Neural-network predictions (not calculations)

* cubic Al$_{6}$CuGa$_{12}$ [Fm-3m, #225], (331)-oriented surface: ML-RPBE adsorption energy of N by RPBE -0.29 eV